Machine-learning estimates, not calculations

With surrogate HSE06 hybrid DFT, we obtain for niobium substituting for hafnium paired with copper at an interstitial site in monoclinic HfO2 (P21/c) (remark: shallow levels aren't counted) an ε(+1/0) − Ev of 4.09 eV.